TcAuF6 [C2]
functional: ML-HSE06
predicted direct band gap: 1.66 eV

ZnLi2SiSe4 [Pc]
functional: ML-HSE06+D3
predicted direct band gap: 3.75 eV

V2Ca2BaO8 [R-3]
functional: ML-HSE06
predicted direct band gap: 5.38 eV

Fe3MgO4 [C2/m]
functional: ML-r2SCAN+U
predicted direct band gap: 2.14 eV

AlNbO4 [P3_121]
functional: ML-r2SCAN
predicted direct band gap: 5.23 eV

K3NaU3S8 [R-3m]
functional: ML-HSE06
predicted direct band gap: 2.23 eV

ScIn3N4 [I-42m]
functional: ML-HSE06+D3
predicted direct band gap: 1.95 eV

ordered Ba0.4Ca0.6O [P2_1/m]
functional: ML-r2SCAN
predicted direct band gap: 2.95 eV

YbRbS2 [R-3m]
functional: ML-HSE06
predicted direct band gap: 2.59 eV

KSrPO4 (potassium strontium orthophosphate) [Pnma]
functional: ML-HSE06
predicted direct band gap: 7.00 eV

ZrRbTlF6 [P-31c]
functional: ML-r2SCAN
predicted direct band gap: 5.69 eV

Fe2Se3O10 [C2/c]
functional: ML-r2SCAN+U
predicted direct band gap: 2.09 eV